# Estimates from a network trained on simulations for real and hypothetical materials (not first-principles results)

ML-r2SCAN+rVV10 with HSE06 band edges run on C2/m Ni3Sn4(001) on P-4m2 InGaSb2(100) [zincblende (110)] (remark: this method failed a lab check) finished: φ_Bp = 0.1 eV
ML-r2SCAN meta-GGA run on Y6NiPt5 (Cmmm) finished: heat of formation with spin-orbit effects included = -1.1 eV/atom
ML-r2SCAN+U run on MgRhCrO4 (Imma) finished: vibrational free energy at 600 K = -10 meV atom⁻¹
ML-DFT (PBEsol) run on TaVBC (Cmcm) finished: mass density = 11 g/cc